Surrogate-model predictions

## theta-Al2O3, Se_O–Zn_Al
surrogate hybrid DFT (HSE06) results
remark: shallow levels aren't counted
(0/−) acceptor level above the valence band: 2.29 eV

## 2H-WSe2, Al_W–Si_Se
ML-predicted hybrid DFT (HSE06) results
remark: shallow levels aren't counted
(0/−) acceptor level above the valence band: 0.54 eV

## alpha-quartz GeO2 [No. 152], Mo_Ge–Ta_Ge
ML-hybrid DFT (HSE06) results
remark: shallow levels aren't counted
(3+/2+) triple donor level above the valence band: 1.97 eV

## hexagonal La2O3, Al_La–P_La
ML-predicted hybrid DFT (HSE06) results
remark: shallow levels aren't counted
(3−/4−) transition level above the valence band: 4.87 eV